Estimates for ideal, clean interfaces

Calculations on cubic TlCl(110) on an orthorhombic SiS<sub>2</sub>(010) substrate with surrogate r²SCAN+rVV10 yield a work of separation (WoS) of 0.23 J m-2. With surrogate r²SCAN+rVV10, we obtain for orthorhombic Co<sub>2</sub>Si(001) on a hexagonal LaGa<sub>2</sub>(0001) substrate a work of separation (WoS) of 3.23 J m-2. Calculations on Pm-3m ScAl3(100) on P63mc MoN(10-10) with surrogate r²SCAN+rVV10 yield a work of separation (WoS) of 3.43 J m-2. Calculations on orthorhombic RuB<sub>2</sub>(100) on a cubic TbHg(111) substrate with surrogate r²SCAN+rVV10 yield a work of separation (WoS) of 3.23 J m-2. Calculations on hexagonal Nb<sub>5</sub>N<sub>6</sub>(0001) on a hexagonal Os(10-11) substrate with surrogate r²SCAN+rVV10 yield a work of separation (WoS) of 3.06 J m-2. With surrogate r²SCAN+rVV10, we obtain for trigonal Ta<sub>2</sub>C(0001) on a cubic ScRh<sub>3</sub>(100) substrate a work of separation (WoS) of 6.4 J m-2. Calculations on Li(110) on a Sr-terminated SrZrO<sub>3</sub>(101) (orthorhombic perovskite structure) substrate with surrogate r²SCAN+rVV10 (remark: this method failed a lab check: a work of adhesion's change between two substrates) yield an interfacial cleavage energy of 0.9 J m-2. Calculations on Fm-3m HfC(100) on Pm-3m ScPt3(100) with surrogate r²SCAN+rVV10 yield a work of separation (WoS) of 2.85 J m-2. With surrogate r²SCAN+rVV10, we obtain for P213 PtAl(100) on Pm-3m ThTe(100) a work of separation (WoS) of 3.59 J m-2. With surrogate r²SCAN+rVV10, we obtain for cubic LaMg<sub>2</sub>(111) on a cubic Cr(110) substrate a work of separation (WoS) of 2.51 J m-2. Calculations on tetragonal Pt<sub>2</sub>Si(100) on a hexagonal Cr<sub>2</sub>AlC(0001) substrate with surrogate r²SCAN+rVV10 yield a work of separation (WoS) of 4.29 J m-2. With surrogate r²SCAN+rVV10, we obtain for hexagonal NbN(10-10) on a trigonal Ba<sub>5</sub>Ta<sub>4</sub>O<sub>15</sub>(0001) substrate (remark: this method failed a lab check: work of separation) a work of separation (WoS) of 0.55 J m-2. Calculations on cubic PaN(100) on a tetragonal TaP(001) substrate with surrogate r²SCAN+rVV10 yield a work of separation (WoS) of 3.03 J m-2. Calculations on C2/c LiTa3O8(110) on Pca21 ZrO2(110) with surrogate r²SCAN+rVV10 yield a work of separation (WoS) of 1.12 J m-2. Calculations on orthorhombic TiGe<sub>2</sub>(001) on a rhombohedral GaF<sub>3</sub>(0001) substrate with surrogate r²SCAN+rVV10 (remark: this method failed a lab check: work of separation) yield a work of separation (WoS) of 1.62 J m-2. With surrogate r²SCAN+rVV10, we obtain for P63/mmc Ti2GaN(10-10) on Pm-3m ErMg(110) a work of separation (WoS) of 1.96 J m-2. Calculations on P-6m2 NbN(10-12) on I-42d MgGeP2(101) with surrogate r²SCAN+rVV10 (remark: this method failed a lab check: work of separation) yield a work of separation (WoS) of 2.82 J m-2. Calculations on cubic Rh(100) on a cubic BN(110) substrate with surrogate r²SCAN+rVV10 (remark: this method failed a lab check: work of separation) yield a work of separation (WoS) of 2.34 J m-2. With surrogate r²SCAN+rVV10, we obtain for hexagonal Cd(10-10) on an orthorhombic InGaN<sub>2</sub>(100) [wurtzite (11-20)] substrate (remark: this method failed a lab check: work of separation) a work of separation (WoS) of 1.61 J m-2. With surrogate r²SCAN+rVV10, we obtain for orthorhombic FeAl<sub>3</sub>Si<sub>2</sub>(001) on a cubic RuSe<sub>2</sub>(100) substrate (remark: this method failed a lab check: work of separation) a work of separation (WoS) of 2.23 J m-2. With surrogate r²SCAN+rVV10, we obtain for cubic LaBi(100) on a cubic PbSe(100) substrate (remark: this method failed a lab check: work of separation) a work of separation (WoS) of 0.75 J m-2. Calculations on Ibam SiS2(010) on P63/mmc MoSe2(0001) with surrogate r²SCAN+rVV10 yield a work of separation (WoS) of 0.22 J m-2. With surrogate r²SCAN+rVV10, we obtain for cubic ErMg(110) on a cubic ScPtSb(110) substrate (remark: this method failed a lab check: work of separation) a work of separation (WoS) of 2.47 J m-2. With surrogate r²SCAN+rVV10, we obtain for hexagonal Lu(10-10) on a cubic NiO(100) substrate (remark: this method failed a lab check: work of separation) a work of separation (WoS) of 1.37 J m-2. Calculations on cubic PaIr<sub>3</sub>(111) on a tetragonal TiAlN<sub>2</sub>(110) [rock salt (100)] substrate with surrogate r²SCAN+rVV10 yield a work of separation (WoS) of 2.64 J m-2. Calculations on Pm-3m Mg3NF3(100) on Fm-3m LiCl(100) with surrogate r²SCAN+rVV10 yield a work of separation (WoS) of 0.41 J m-2. Calculations on cubic CuAu<sub>3</sub>(110) on a cubic LuN(100) substrate with surrogate r²SCAN+rVV10 (remark: this method failed a lab check: work of separation) yield a work of separation (WoS) of 1.67 J m-2. With surrogate r²SCAN+rVV10, we obtain for hexagonal AlTi<sub>4</sub>N<sub>3</sub>(0001) on a cubic AlSb(100) substrate (remark: this method failed a lab check: work of separation) a work of separation (WoS) of 2.89 J m-2. With surrogate r²SCAN+rVV10, we obtain for tetragonal NbIr(110) on an orthorhombic BaBr<sub>2</sub>(001) substrate (remark: this method failed a lab check: work of separation) a work of separation (WoS) of 0.84 J m-2. With surrogate r²SCAN+rVV10, we obtain for cubic Al(100) on a cubic Mg<sub>2</sub>Sn(111) substrate (remark: this method failed a lab check: work of separation) a work of separation (WoS) of 0.93 J m-2. With surrogate r²SCAN+rVV10, we obtain for hexagonal Mg(0001) on a cubic YNiBi(100) substrate (remark: this method failed a lab check: work of separation) a work of separation (WoS) of 1.43 J m-2. With surrogate r²SCAN+rVV10, we obtain for hexagonal SrCuAs(0001) on a hexagonal ZnS(10-10) substrate a work of separation (WoS) of 0.78 J m-2.